According to ML-r2SCAN, the Sc<sub>6</sub>Ta<sub>2</sub>C<sub>7</sub> (001) surface in C2/m has a surface energy of 1.48 J/m2. At the ML-r2SCAN level, NiPt<sub>3</sub>Te<sub>8</sub> in Pmmm shows a shear modulus of 27.8 GPa. At the ML-r²SCAN+rVV10 level, monolayer MoSSe (S side down) on PdTe2 shows a unrelaxed work of separation of 0.29 J/m². According to ML-DD-r²SCANH with spin-orbit coupling, YSiHBrF<sub>3</sub> in Pm has an estimated band gap of 4.93 eV. According to ML-r²SCAN with HSE06's shift, amorphous Bi54Nb46 oxide (remark: a learned potential made the glass; this method failed a lab check) has an estimated Tauc gap of 3.73 eV. According to ML-r²SCAN+rVV10 with HSE06 band edges, I-42m Zr3GeO8(001) on Pm-3m SrTiO3(110), fit 2 has a valence offset (film less substrate) of -0.60 eV. According to ML-r²SCAN+rVV10, AgSm₂GaO in P4/mmm has a shear modulus of 45.7 GPa. At the ML-r²SCAN+rVV10 level, P-62m CaAgP(10-10) on R-3m CuAlO2(01-12) (remark: this method failed a lab check) shows a work of separation of 1.05 J/m².